Q: What does ML-r2SCAN with HSE06 band edges give for Mg_Li in Li₃SbO₄ (space group P2/c, no. 13) (in the growth that favours it most) (remark: further charges may be stable)?
A: The formation energy with Fermi level in mid gap is -0.43 eV.

Task: estimate the ML-r2SCAN+rVV10 result for (PH4)2GeF6 (space group P-3m1).
Answer: mean electron effective mass 1.07 electron masses

Task: estimate the ML-r²SCAN result for the (101̄) facet of CaBa₈S₆ (space group P2/m, no. 10).
Answer: work function 2.11 eV

Task: estimate the ML-r²SCAN result for ordered Rb₀.₅Li₃.₅SiO₄ (space group C2/m, no. 12).
Answer: mean lattice thermal conductivity with one isotope of each element at 300 K by the Boltzmann equation in r2SCAN 3.4 W/(m K)

Task: estimate the ML-r2SCAN+rVV10 result for bilayer Mg2Ga2Se5 (remark: this method failed a lab check).
Answer: work of separation 0.250 J/m²

Q: What does an ML model of a dielectric-dependent hybrid+SOC give for β-Al0.5In0.25Ga1.25O3/β-Al0.5In0.5GaO3 on β-AlGaO3(−201) (remark: this method failed a lab check)?
A: The hole barrier from the first layer into the second is -0.27 eV.

Q: What does ML-r²SCAN give for the (121) facet of Cu₃ZrO₄ (space group P1̄, no. 2) (from the bulk band edges)?
A: The ionization potential is 4.98 eV.

Q: What does ML-HSE06 give for ordered ZnTe₀.₈Se₀.₂ (space group P3m1, no. 156)?
A: The predicted band gap is 1.56 eV.